# Surrogate-model predictions for real and hypothetical materials (not first-principles results)

ML-r2SCAN run on Li7AsN4 in P-43m finished: frequency of the most intense IR-active phonon = 602 cm⁻¹
ML-r2SCAN+U run on NaYVO4 in P-42_1m finished: hole density-of-states effective mass = 14.7 m₀
ML-r2SCAN run on Ca2Mg6In5Ga2Sn7 in P-42m finished: spectral reflectance R(λ) at 550 nm = 70.0 %
ML-r2SCAN+rVV10 and r2SCAN run on YInSe3 in R3m finished: frequency of the most intense IR-active phonon = 180 cm⁻¹
ML-r2SCAN run on SrMn in P63/mmc finished: C_abs/V of a small sphere in water (700–1350 nm) = 8.6 μm²/μm³
ML-r2SCAN run on AlGeO3 in Pnma, evaluated at temperature T = 300 K finished: thermal diffusivity due to phonons = 7.3 mm²/s
ML-r2SCAN shifted to the HSE06 gap run on AlP2 in P4_32_12 finished: n∞ = 2.91
ML-r2SCAN run on KZnH3 in P212121 finished: estimated smallest valence-to-conduction band separation at the same k-point = 4.49 eV